## Al4NdNi (Cmcm)
ML-DFT-r2SCAN results
stiffness matrix element C12: 44 GPa